Estimates for ideal, clean interfaces

Rh(111) on Sn-ended Zr2SnC(0001) (211 MAX structure) / surrogate r2SCAN+rVV10 (remark: this method has passed no lab check, and failed one on pairs that react) / work of separation: 3.77 J/m²
I-42d CuGaSe2(110) on Fm-3m Rb2Se(110) / surrogate r2SCAN+rVV10 / work of separation: 0.7 J/m²
TiAlN2(110) [rock salt (100)] deposited on Ga(111) / surrogate r2SCAN+rVV10 / work of separation: 1.19 J/m²
Fm-3m Rb2PtCl6(110) on F-43m GaN(110) / surrogate r2SCAN+rVV10 / work of separation: 0.38 J/m²
P4/mmm TiAlN2(001) [rock salt (100)] on P63mc AlN(10-10) / surrogate r2SCAN+rVV10 (remark: this method failed a lab check: work of separation) / work of separation: 2.77 J/m²
Sr-terminated SrHfO3(010) with an Os(0001) overlayer / surrogate r2SCAN+rVV10 (remark: this method failed a lab check: a work of adhesion's change between two substrates) / work of separation: 0.93 J/m²
YPt2(111) deposited on CoSn(0001) / surrogate r2SCAN+rVV10 / work of separation: 3.52 J/m²
Pmc21 ScAlN2(100) [wurtzite (11-20)] on Pna21 CdP2(110) / surrogate r2SCAN+rVV10 / work of separation: 1.02 J/m²
Cs(111) deposited on bcc W(110) / surrogate r2SCAN+rVV10 / work of separation: 0.85 J/m²
RhF3(01-12) deposited on Si2N2O(100) / surrogate r2SCAN+rVV10 / work of separation: 3.35 J/m²
CuZn(110) on YVO4(110) (zircon structure) / surrogate r2SCAN+rVV10 (remark: this method failed a lab check: a work of adhesion's change between two substrates) / work of separation: 0.57 J/m²
Ni3N(0001) deposited on Co2FeAl(111) / surrogate r2SCAN+rVV10 / work of separation: 4.13 J/m²